Surrogate-model predictions

wurtzite GaN, Li-for-Ga substitution complexed with a Ga-on-N antisite (Li_Ga–Ga_N)
functional: ML-predicted HSE06 hybrid DFT
E_bind (positive if bound) for Ga_N• + Li_Ga′′ ⇌ (Ga_N–Li_Ga)′: 2.5 eV

rutile O2Ti, Sn-for-Ti substitution complexed with a N-for-O substitution (Sn_Ti–N_O)
functional: ML-HSE06 hybrid DFT
remark: shallow levels aren't counted
ε(7+/5+) − E_v: 0.59 eV

wurtzite OZn, interstitial Li atom complexed with a Ga-for-Zn substitution (Li_i–Ga_Zn)
functional: ML-estimated HSE06 hybrid DFT
E_bind (positive if bound) for Ga_Zn• + Li_i• ⇌ (Ga_Zn–Li_i)••: -0.56 eV

bulk 2H-S2W, Te_i migration, -2 charge state
functional: ML-r2SCAN meta-GGA
migration barrier: 1.31 eV

zinc-blende TeZn, vacancy-mediated Zr diffusion on the Zn sublattice, neutral
functional: ML-HSE06 hybrid DFT
migration barrier: 1.47 eV

zinc-blende InP (space group No. 216), Si-for-In substitution complexed with a Mo-for-In substitution (Si_In–Mo_In)
functional: estimated HSE06 hybrid DFT
E_bind (positive if bound) for Mo_In× + Si_In• ⇌ (Mo_In–Si_In)•: 0.05 eV

diamond cubic Si, interstitial O atom complexed with an interstitial O atom (O_i–O_i)
functional: estimated HSE06 hybrid DFT
E_bind (positive if bound) for Fermi energy at the valence band edge: 0.64 eV

4H-CSi, interstitial O atom complexed with an In-for-Si substitution (O_i–In_Si)
functional: ML-HSE06 hybrid DFT
E_bind (positive if bound) for In_Si′ + O_i• ⇌ (In_Si–O_i)×: 0.89 eV

rutile SnO2 (space group P42/mnm), Re on Sn's site next to Si on Sn's site
functional: ML-HSE06 hybrid DFT
E_bind (positive if bound) for Re_Sn•• + Si_Sn× ⇌ (Re_Sn–Si_Sn)••: 0.36 eV

ordered Hf0.5Zr0.5O2 (space group No. 7), interstitial K atom complexed with a Sr-for-Hf substitution (K_i–Sr_Hf), ordered arrangement of the alloy atoms
functional: ML-predicted HSE06 hybrid DFT
E_bind (positive if bound) for Sr_Hf× + K_i• ⇌ (Sr_Hf–K_i)•: 0.38 eV

zinc-blende Si0.5Ge0.5, C-for-Si substitution complexed with a C-for-Ge substitution (C_Si–C_Ge), ordered arrangement of the alloy atoms
functional: ML-estimated HSE06 hybrid DFT
E_bind (positive if bound) for neutral pair from neutral constituents: -0.69 eV

indium gallium zinc oxide (InGaZnO4) (space group No. 10), interstitial Cr atom complexed with a Ga-on-Zn antisite (Cr_i–Ga_Zn), ordered arrangement of the alloy atoms
functional: estimated HSE06 hybrid DFT
remark: shallow levels aren't counted
ε(3+/2+) − E_v: 1.49 eV

zinc-blende CdTe, Pt_i migration, +2 charge state
functional: estimated r2SCAN meta-GGA
migration barrier: 0.74 eV

zinc-blende GaAs (space group F-43m), Zn on Ga's site next to interstitial O
functional: ML-predicted HSE06 hybrid DFT
E_bind (positive if bound) for Fermi energy at the conduction band edge: 0.03 eV

zinc-blende AlAs (space group No. 216), missing Al atom complexed with a Sc-for-Al substitution (V_Al–Sc_Al)
functional: ML-estimated HSE06 hybrid DFT
remark: shallow levels aren't counted
ε(2-/3-) − E_v: 1.4 eV

baddeleyite-type HfO2, interstitial Cr atom complexed with an In-for-Hf substitution (Cr_i–In_Hf)
functional: ML-HSE06 hybrid DFT
E_bind (positive if bound) for In_Hf′ + Cr_i′ ⇌ (In_Hf–Cr_i)′′: 0.07 eV

cubic O3Y2, interstitial C atom complexed with an Al-for-Y substitution (C_i–Al_Y)
functional: ML-predicted HSE06 hybrid DFT
remark: shallow levels aren't counted
ε(1-/2-) − E_v: 4 eV

zircon-type HfO4Si, In-for-Si substitution complexed with a C-for-Si substitution (In_Si–C_Si)
functional: ML-predicted HSE06 hybrid DFT
E_bind (positive if bound) for C_Si× + In_Si′ ⇌ (C_Si–In_Si)′: 0.49 eV

zinc-blende GaP (space group F-43m), interstitial K next to interstitial Mn
functional: ML-estimated HSE06 hybrid DFT
E_bind (positive if bound) for K_i• + Mn_i• ⇌ (K_i–Mn_i)••: -0.08 eV

α-quartz SiO2 (space group P3221), C on Si's site next to Sr on Si's site
functional: ML-estimated HSE06 hybrid DFT
remark: shallow levels aren't counted
E_c − ε(2+/1+): 7.17 eV

A-La2O3, interstitial O complexed with a C-for-O substitution (O_i–C_O)
functional: estimated HSE06 hybrid DFT
E_bind (positive if bound) for C_O•• + O_i′′ ⇌ (C_O–O_i)×: 2.3 eV

zinc-blende SeZn, interstitial Fe atom complexed with a Be-for-Zn substitution (Fe_i–Be_Zn)
functional: ML-HSE06 hybrid DFT
remark: shallow levels aren't counted
ε(2+/1+) − E_v: 0.51 eV

θ-Al2O3, Hf-for-Al substitution complexed with a Ca-for-Al substitution (Hf_Al–Ca_Al)
functional: surrogate HSE06 hybrid DFT
remark: shallow levels aren't counted
E_c − ε(1-/2-): 0.42 eV

bixbyite In2O3 (space group No. 206), interstitial N atom complexed with a Ta-for-In substitution (N_i–Ta_In)
functional: ML-HSE06 hybrid DFT
remark: shallow levels aren't counted
ε(3+/2+) − E_v: 1.08 eV

monoclinic O2Zr (space group No. 14), Nb-for-Zr substitution complexed with a Be-for-Zr substitution (Nb_Zr–Be_Zr)
functional: surrogate HSE06 hybrid DFT
remark: shallow levels aren't counted
ε(2-/3-) − E_v: 4.79 eV

h-BN (space group No. 194), interstitial Cu atom complexed with a Cl-for-N substitution (Cu_i–Cl_N)
functional: estimated HSE06 hybrid DFT
remark: shallow levels aren't counted
ε(1+/0) − E_v: 4.54 eV

rock-salt NZr, vacancy-mediated La diffusion on the N sublattice
functional: ML-predicted r2SCAN meta-GGA
migration barrier: 4.18 eV

rhombohedral AlLaO3, Br_i migration, +1 charge state
functional: ML-estimated HSE06 hybrid DFT
migration barrier: 1.72 eV

tetragonal O3SrTi, Si-for-Ti substitution complexed with a P-for-O substitution (Si_Ti–P_O)
functional: surrogate HSE06 hybrid DFT
E_bind (positive if bound) for P_O••••• + Si_Ti× ⇌ (P_O–Si_Ti)•••••: 1.04 eV

diamond-cubic Ge (space group Fd-3m), F on Ge's site next to Sn on Ge's site
functional: ML-predicted HSE06 hybrid DFT
remark: shallow levels aren't counted
E_c − ε(1+/0): 0.32 eV

BeO (space group P63mc), Sb migration by the interstitial mechanism, wurtzite, charge 0
functional: ML-estimated HSE06 hybrid DFT
migration barrier: 1.43 eV

2H-Se2W, Ta-for-W substitution complexed with a F-for-Se substitution (Ta_W–F_Se)
functional: estimated HSE06 hybrid DFT
E_bind (positive if bound) for F_Se• + Ta_W′ ⇌ (F_Se–Ta_W)×: 0.95 eV